Output of a DFT surrogate for materials that may not exist (not first-principles results).

[ML-r²SCAN with HSE06 band edges] Nb3Pt/4H-SiC (0001) interface (remark: this method failed a lab check): ΦBn = 0.9 eV
[ML-r²SCAN with HSE06 band edges] FeZn13/Si (110) interface (remark: this method failed a lab check): ΦBn = 0.6 eV
[ML-r²SCAN with HSE06 band edges] Ti3Pt5/Ge (110) interface (remark: this method failed a lab check): ΦBn = 0.6 eV
[ML-r²SCAN with HSE06 band edges] Zr2Cu/AlN (000-1) interface (remark: this method failed a lab check): ΦBn = 1.2 eV
[ML-r²SCAN with HSE06 band edges] RhGa on 6H-SiC(000-1) (remark: this method failed a lab check): ΦBn = 1.3 eV
[ML-r²SCAN with HSE06 band edges] Hf on GaN(000-1) (remark: this method failed a lab check): ΦBn = 0.3 eV
[ML-r²SCAN with HSE06 band edges] CoZn13 on c-BN(110) (remark: this method failed a lab check): ΦBn = 2.3 eV
[ML-r²SCAN with HSE06 band edges] Pd3B/InGaAs2 (110) interface (remark: this method failed a lab check): ΦBn = 0.0 eV